Estimates from a network trained on simulations for real and hypothetical materials (not calculations):

ML-r2SCAN+U gives orthorhombic CaTi₂Zn₃Sn₂O₁₂ (Cmmm) a predicted hydrostatic deformation potential of the lowest direct gap (dE/d ln V) of -1.89 eV.
ML-r2SCAN+rVV10 predicts that glassy Sb₁₄Se₇₀S₁₆ (remark: a learned potential made the glass) has an average coordination number Z of 2.2.
ML-r2SCAN gives hexagonal Ca₃Mg₂Hg₃ (P6₃/mcm) a total DOS at the Fermi energy calculated with SOC of 0.520 per eV per atom.
ML-r2SCAN+rVV10 predicts that orthorhombic LiTlO (Pmmn) has a predicted smallest direct band-gap energy E_g,dir of 1.19 eV.
ML-r2SCAN shifted to the HSE06 gap gives tetragonal K₃USbF₁₃ (P4/nmm) a theoretical maximum power conversion efficiency of a 0.5 μm thick solar cell from direct absorption of 0.1 %.
ML-r2SCAN predicts that Cu2Ni9Sb (P4/mmm) has an abs(P(E_F)) of 52.0 %.
ML-r2SCAN+rVV10 predicts that monoclinic Cs₂Li₈Hg₃Sb₅ (P2/c) has an elastic constant C44 of 15.5 GPa.
ML-r2SCAN gives melt-quenched amorphous Fe₈₃Ga₆B₁₁ (remark: a learned potential made the glass) an average coordination number Z of 12.3.
ML-r2SCAN predicts that monoclinic (NO₂)PrH₄ (P2₁/c) (remark: 4f levels left out) has a r2SCAN gap without SOC of 4.50 eV.
ML-r2SCAN predicts that trigonal TiTa₃Ge₂N₂ (P3m1) has an elastic constant C12 of 163 GPa.
ML-r2SCAN predicts that hexagonal Sr₅P₃F (P6₃/mcm) has an electron eff. mass (ab plane) of 1.42 m_0.
ML-r2SCAN gives LaCrH4 (P-3m1) an interband contribution to ε_2 at 0.5 eV of 8.3.
ML-r2SCAN predicts that La2RhLi3As4 (P-4m2) has a VLT (10 nm film) of 37.7 %.
ML-r2SCAN gives hexagonal Sr₅CrPt₂N₅ (P6₃/m) an rms band velocity at the Fermi level of 2.71 ×10⁵ m/s.
ML-r2SCAN predicts that hexagonal CeNiPb (P-62m) has an elastic constant C12 of 50 GPa.
ML-r2SCAN+U shifted to the HSE06 gap gives LiFeP3O9 (P212121) a long-wavelength refractive index of 1.61.
ML-r2SCAN gives hexagonal TiMnAl (P-62m) a Weiss temperature θ_W of 1060 K.
ML-r2SCAN+rVV10 gives hexagonal CuSbSe₂ (copper antimony diselenide) (P-62c) a gravimetric heat capacity at constant volume (298 K) of 0.278 kJ/(kg K).
ML-r2SCAN + spin-orbit coupling predicts that Mg2BaO3 (Cmc21) has a magnitude of the conduction-band spin splitting of 0.0 meV.
ML-r2SCAN gives Pd4Te4S (I4/mmm) a CIELAB lightness of 84.1.
ML-r2SCAN gives monoclinic Mg₂₄Mn₃Zn₁₆Cu₂Au₃₀ (Pc) a plasmonic quality factor −ε_1/ε_2 at 633 nm of 1.06.
ML-r2SCAN gives hexagonal V₄SnB₃ (P6₃/mmc) a reflectivity at 650 nm of 51.0 %.
ML-r2SCAN gives tetragonal TcMnIr₆ (P4/mmm) a small-sphere absorption in water over the 700–1350 nm range of 2.46 μm²/μm³.
ML-r2SCAN predicts that tetragonal NiPd₃Cu₂ (P4/mmm) has an elastic constant C44 of 95.2 GPa.
ML-r2SCAN with HSE06 band edges predicts that a Hᵢ center in cubic Hf₃N₄ (trihafnium tetranitride) (I-43d) (remark: further charges may be stable) has a (+1/0) level's depth below the conduction band minimum of 0.00 eV.
ML-r2SCAN predicts that tetragonal Ba₂SrCu₂ZnO₆ (P4/mmm) has a phonon free energy at 600 K of -107 meV per atom.
ML-r2SCAN gives orthorhombic Pd₃InSb₂ (Cmcm) a small-sphere absorption in water over the 400–700 nm range of 22.0 μm²/μm³.
ML-r2SCAN shifted to the HSE06 gap gives orthorhombic LaTa₃O₉ (Pnma) a long-wavelength refractive index of 2.19.
ML-r2SCAN+U gives Sr2MoO4 (Pbca) an E(lowest non-FM order) − E(FM) of -54 meV per magnetic atom.
ML-r2SCAN+rVV10 predicts that a film of Im-3m V(100) on P4/nmm ZrSiSe(001) has a contact potential of -0.99 eV.
ML-r2SCAN+rVV10 predicts that monoclinic C₄H₂CoN₂O₅S (P2₁) has a ΔH_f (incl. SOC) of -0.65 eV atom⁻¹.
ML-r2SCAN+rVV10 gives a film of Pm-3m LuMg(100) on Aea2 Si₂CN₄(100) an interface dipole of -0.82 eV.